Estimated by a model fitted to DFT

compound & method & remark & work of separation [J/m²] \\
\hline
Hf$_{5}$Te$_{4}$(100)/cubic CuI(110) & estimated r2SCAN+rVV10 & this method failed a lab check: work of separation & 0.54 \\
I4/mcm CuAl2(101) on R-3 BaSnF6(01-12) & estimated r2SCAN+rVV10 & this method failed a lab check: work of separation & 0.7 \\
AgMg(110) on CaF2(111) (fluorite structure) & estimated r2SCAN+rVV10 & this method failed a lab check: a work of adhesion's change between two substrates & 0.56 \\
CuAu$_{3}$(110)/AlGaAs$_{2}$(112) [zincblende (110)] & estimated r2SCAN+rVV10 & this method failed a lab check: work of separation & 1.75 \\
MoN(10$\bar{1}$0)/rhombohedral CuAlO$_{2}$(01$\bar{1}$2) & estimated r2SCAN+rVV10 & this method failed a lab check: work of separation & 1.87 \\
Ta$_{2}$C(01$\bar{1}$1)/tetragonal PbTiO$_{3}$(100) & estimated r2SCAN+rVV10 & this method failed a lab check: work of separation & 2.41 \\
Im-3m Nb(110) on P-43m Cu3NbS4(110) & estimated r2SCAN+rVV10 & this method failed a lab check: work of separation & 2.51 \\
Fe(110)/AgAlTe$_{2}$(110) & estimated r2SCAN+rVV10 & this method failed a lab check: work of separation & 1.75 \\
Sb(0001)/CaWO$_{4}$(112) & estimated r2SCAN+rVV10 & this method failed a lab check: work of separation & 0.34 \\
Mo$_{2}$GaC(0001)/Cu$_{3}$Sn(100) & estimated r2SCAN+rVV10 & - & 3.79 \\
MgPd(110)/LaCuO$_{2}$(01$\bar{1}$2) & estimated r2SCAN+rVV10 & this method failed a lab check: work of separation & 1.06 \\
P-62m Pd2Si(10-10) on Fm-3m Cu(110) & estimated r2SCAN+rVV10 & - & 3.33 \\
In(001)/LiTl(100) & estimated r2SCAN+rVV10 & - & 1.36 \\
V(111)/TiAl(001) & estimated r2SCAN+rVV10 & - & 4.24 \\
Zr$_{5}$Si$_{3}$(10$\bar{1}$0)/Pb$_{2}$O$_{3}$(100) & estimated r2SCAN+rVV10 & this method failed a lab check: work of separation & 3.91 \\
RuB$_{2}$(100)/SrMg$_{2}$Bi$_{2}$(10$\bar{1}$1) & estimated r2SCAN+rVV10 & this method failed a lab check: work of separation & 1.34 \\